These calculated values have been blurred a little, so none is exact

Compound & Space group & Case & Theory & Remark & Result \\
\hline
HfO2 & Pca21 & Mg on Hf's site next to Zr on Hf's site & approximate HSE06 hybrid DFT & - & transition level (0/2−) below E_c 4.38 eV \\
4H-carborundum & No. 186 & C-site Cl complexed with Si-site As (Cl_C–As_Si) & approximate HSE06 hybrid DFT & - & pairing energy for (As_Si–Cl_C)^0 formed from As_Si^1+ + Cl_C^1- (positive means attraction) 1.17 eV \\
m-zirconium oxide & - & Zr-site Sr complexed with Zr-site Al (Sr_Zr–Al_Zr) & approximate HSE06 hybrid DFT & the host may rearrange around Al_Zr–Sr_Zr(-1) & transition level (1−/3−) above E_v 1.75 eV \\
α-Al2O3 & R-3c & C on Al's site next to Cl on O's site & approximate HSE06 hybrid DFT & C_Al–Cl_O can rearrange into a lower defect & pairing energy for (C_Al–Cl_O)^2+ formed from C_Al^1+ + Cl_O^1+ (positive means attraction) 1.15 eV \\
aluminium nitride & - & Al-site Zn complexed with N-site O (Zn_Al–O_N) & approximate HSE06 hybrid DFT & at or just beyond a band edge in HSE06 & transition level (0/2−) above E_v 5.59 eV \\
hafnium zirconate & No. 7 & Hf-site Ti complexed with Zr-site Al (Ti_Hf–Al_Zr), modeled as an ordered alloy & approximate HSE06 hybrid DFT & - & double acceptor level (1−/2−) above E_v 3.54 eV \\